Task: estimate the ML-r2SCAN meta-GGA result for Ga3Ru on amorphous ZrO2 with 4.5 O/nm² between them (remark: a learned potential made the glass).
Answer: unrelaxed work of adhesion 2.6 J/m²

Task: estimate the ML-r2SCAN+rVV10 with HSE06 band edges result for the ZnSe(100)/Cs2S(100) heterointerface.
Answer: valence band offset (film relative to the substrate) -0.1 eV